Estimates for ideal, clean interfaces

Task: estimate the ML-predicted r2SCAN+rVV10 result for the cubic C(100)/tetragonal LiOH(001) interface.
Answer: work of separation W$_{sep}$ 0.46 J m-2

Task: estimate the ML-predicted r2SCAN+rVV10 result for the hcp Os(0001)/tetragonal FePt(100) interface.
Answer: work of separation W$_{sep}$ 4.79 J m-2

Q: What does ML-predicted r2SCAN+rVV10 give for the marcasite-type CuSe$_{2}$(101)/hexagonal LaGa$_{2}$(10$\bar{1}$2) interface?
A: The work of separation W$_{sep}$ is 2.5 J m-2.

Task: estimate the ML-predicted r2SCAN+rVV10 result for the cubic TiC(100)/tetragonal V$_{8}$N(110) interface.
Answer: work of separation W$_{sep}$ 4.06 J m-2